crystal & symmetry & case & theory & remark & result \\
\hline
intermetallic WMn$_2$Al & Fm$\bar{3}$m, No. 225 & - & ML-r²SCAN & - & colour CIELAB (L*) 75.1 \\
ZrNb$_2$V$_3$Sb$_2$ (zirconium niobium vanadium antimonide) & P$\bar{6}$m2, No. 187 & - & ML-r²SCAN & - & mean interband ε2 from 800 to 2500 nm 42.8 \\
sodium iodide (100) [Fm$\bar{3}$m] on a thallium hexachloroplatinate (100) [Fm$\bar{3}$m] substrate & - & - & ML-r2SCAN+rVV10 & - & shortest distance across 3.00 Å \\
PrCuSb & P63mc & - & ML-r²SCAN & - & wavelength (dip in reflectance) 438 nm \\
C6H5ScOP & Cc & - & ML-r2SCAN+rVV10 & - & cohesive energy 5.28 eV/atom \\
indium(101)/lithium chloride (110) & - & - & ML-r2SCAN+rVV10 & this method failed a lab check & contact angle 114 degrees \\
Ca$_5$Pd$_6$Ge$_6$ (calcium palladium germanide) & Im$\bar{3}$m, No. 229 & neutral Pd vacancy ($\mathrm{V_{Pd}}$) & ML-r²SCAN & - & change of the net moment by a vacancy 0.001 μB \\
YPO4 & C2/c & - & ML-r²SCAN & - & density 4.46 g/cm³ \\
tellurium(10$\bar{1}$0) [P3$_1$21]/germanium(100) [Fd$\bar{3}$m] junction, coincidence cell 2 & - & - & ML-r2SCAN+rVV10 with HSE06 band edges & - & conduction offset (film less substrate) -0.36 eV \\
Zr$_{13}$MnGa$_3$Ge$_{21}$Mo & P$\bar{3}$m1, No. 164 & - & ML-r²SCAN & - & cohesive energy with spin-orbit coupling 4.94 eV/atom \\
intermetallic Ir$_3$Zn & C2/m, No. 12 & - & ML-r²SCAN & - & reflectance (650 nm) 69.1 % \\
B$_3$In$_5$O$_{12}$ & I$\bar{4}$3m, No. 217 & - & ML-r²SCAN & - & distance to the next valence band 0.000 eV \\